ML-r2SCAN predicts that WCoPt (space group Imm2, no. 44) has a ħω_p of 4.0 eV. ML-r2SCAN gives Co2Mn3Al (space group R-3m) a ħω_p of 2.6 eV. ML-r²SCAN+rVV10 gives Bi2SbP (space group P4212) a ħω_p of 1.5 eV. ML-r2SCAN predicts that VNiRhIr (space group Pmmm, no. 47) has a ħω_p of 4.7 eV. ML-r2SCAN gives IrRhGe2 (space group Pmn2_1, no. 31) a ħω_p of 4.1 eV. ML-r2SCAN predicts that Ca2CuSb4 (space group P-4m2, no. 115) has a ħω_p of 5.1 eV. ML-r2SCAN predicts that Ag8In2Sn (space group C2/m, no. 12) has a ħω_p of 6.7 eV. ML-r2SCAN predicts that MgNi3Ge4Pd3 (space group P-6m2) has a ħω_p of 4.2 eV.